amorphous Ta55Sb39Y6 oxynitride with 6% N by an ML model of a learned potential -> density 6.0 g/cm3
Sc₃ZrO₅N (110) [Cmc2₁] by ML-DFT-r2SCAN -> valence band maximum below the vacuum level 5.5 eV
face-centered cubic Au (111)/tetragonal CaHI (001) junction by ML-r2SCAN+rVV10 (remark: this method failed a lab check) -> ideal work of separation 0.4 J/m2
Au/InGaP₂ (110) Schottky contact by ML-DFT-r2SCAN -> γ_int 0.5 J/m2
ordered ZnIn₀.₅Al₀.₅ (101̄1) [R3̄m] by ML-DFT-r2SCAN -> vacuum work function 4.2 eV
indium sulfide (In₂S₃) [I4₁/amd], substitutional Mg impurity at the In site by ML-r2SCAN with HSE06 band edges (remark: further charges may be stable) -> transition level ε(0/-) measured from the VBM 0.5 eV
BaIn₂O₄ (0001) [R3̄m], from the bulk band edges by ML-r2SCAN+rVV10 -> valence band maximum below the vacuum level 4.4 eV
C₁₄H₁₆N₂TeS [P1̄] by ML-r2SCAN+rVV10 -> E_f 0.0 eV/atom
Mg₂CdCl₆ (001) [C2/m] by ML-r2SCAN+rVV10 -> valence band maximum below the vacuum level 8.2 eV
tin (Sn) [Im3̄m], dilute limit of Ga doping by ML-DFT-r2SCAN -> solution energy relative to the elemental solute 0.3 eV
Ta₄TiZn [P4mm] by ML-DFT-r2SCAN -> shear modulus 56 GPa
Rb₂Ge₂Se₃ (100) [P2₁3] by ML-DFT-r2SCAN -> γ_surf 0.2 J/m2
CdSb₂O₆ [P3̄1m] by ML-DFT-r2SCAN -> static ε_r 10
Ca₃RuO₅ [P2₁] by ML-DFT-HSE06 -> predicted electronic band gap 1.7 eV
strontium disulfide (SrS₂) [P6₃/mmc] by ML-HSE06+D3 -> predicted electronic band gap 2.7 eV
Rb2Cu2MgI3Cl3 [P21/m], (10-1) surface by ML-r2SCAN+rVV10 -> γ_surf 0.2 J/m2